Read every value below as a machine-learned estimate of what the stated method would give, not as a calculation or measurement. Some random noise has been added.

Method: ML-predicted HSE06; property: binding energy (cost of moving the two defects far apart, all species neutral); structure: the Ni interstitial immediately neighbouring Pt substituting for Ge in SiGe (F-43m); value: 1.33 eV.
Within ML-predicted r2SCAN, the energy of segregation (dopant at the optimal interface site minus dopant in the semiconductor) for an extra Pt atom between lattice sites sitting between the Ga (α-gallium) film and the Si(111) surface (remark: an idealized interface) comes to -3.18 eV.
Using ML-predicted r2SCAN, we find that the minimum segregation energy (interface minus semiconductor interior, at the most favourable site) for an extra Sc atom between lattice sites at the interface that Ge(110) forms with V3Ge (remark: an idealized interface) is -2.6 eV.
At the ML-predicted HSE06 level, the neutral-pair binding energy for Li at an interstitial site and Cl at a site normally held by O side by side in rutile GeO2 is about 0.1 eV.
ML-predicted r2SCAN+rVV10 work of separation (relaxed, with the impurity staying on whichever surface gives the lower energy) for the Sn(100)/Co-ended CoSi(111) (FeSi structure) junction incorporating 1.29 ML of Cl (remark: this method has passed no lab check, and failed one on pairs that react): 0.9 J/m².
Within the ML-predicted HSE06 approximation, the total binding energy (neutral cluster relative to all its separate neutral parts, positive if bound) for a vacancy with one Sb and three B on neighbouring lattice sites in Ge takes the value 2.1 eV.
The ML-predicted HSE06 result for the total binding energy (neutral cluster relative to all its separate neutral parts, positive if bound) of a monovacancy with two Sn and one S substituted in its first shell in Si (Fd-3m) is 4.74 eV.
The pair stabilization energy (energy saved by combining two neutral defects into a neutral complex) obtained with ML-predicted HSE06 for the first-neighbour pair formed by an adsorbed Ta atom and Cd at a site normally held by W in monolayer WSe2 is 4.7 eV.
Note on the Zr_i defect at the interface that Si(110) forms with HfGe2 (C49) (remark: an idealized interface): minimum segregation energy (interface minus semiconductor interior, at the most favourable site) with ML-predicted r2SCAN is -2.1 eV.
In the ML-predicted HSE06 description of a single N atom replacing O and substitutional C on the O site on neighbouring sites in TiO2 (P42/mnm), the complex binding energy (sum of the two neutral formation energies minus that of the neutral pair) is 2.0 eV.
ML-predicted HSE06 | a pair of adjacent defects in SiGe, ordered as zinc blende (the real alloy is random) comprising S on the Si sublattice and substitutional Mg on the Si site | neutral complex binding energy | 1.8 eV
The ML-predicted HSE06 result for the pair stabilization energy (energy saved by combining two neutral defects into a neutral complex) of the 1NN complex of the P-on-Al substitution with Cd on the La sublattice in rhombohedral LaAlO3 is 4.82 eV.
Note that the ML-predicted HSE06 defect-defect binding energy for a single vanadium interstitial directly beside Co on the Si sublattice in SiGe, ordered as zinc blende (the real alloy is random) (remark: all defects neutral) is 2.2 eV.
Q: What is the ML-predicted HSE06 binding energy (separated minus paired, all defects neutral) for a defect pair in BAs with a single O atom replacing As next to the F_i defect? A: 4.7 eV.
Question: For one vanadium atom in an interstitial position at an interface site in the RhGa (relaxed from COD 1540930)/Si(111) stack (remark: an idealized interface), what is the energy of segregation (dopant at the optimal interface site minus dopant in the semiconductor) in ML-predicted r2SCAN? Answer: -2.2 eV.
For the Co interstitial captured by the V_Si defect in SiGe, ordered as zinc blende (the real alloy is random), the pairing energy (isolated neutral defects minus neutral pair, positive if bound) at the ML-predicted HSE06 level of theory is about 3.5 eV.
The predicted pair stabilization energy (energy saved by combining two neutral defects into a neutral complex) for the Mn-on-Ti substitution paired with an empty O lattice site at nearest-neighbour distance in TiO2 (P42/mnm), using ML-predicted HSE06, is 2.27 eV.
